Values estimated by a neural network (not calculations):

We ran ML-r2SCAN and r2SCAN+rVV10 on Cs2AgMg2F7 (P-6, No. 174) and found that its lattice contribution to the static dielectric constant is 5.1.
We ran ML-r²SCAN on BeAl2Zn3Si2 (P3m1) and found that its ρ × λ (worst axis) is 18.1 ×10⁻¹⁶ Ω m².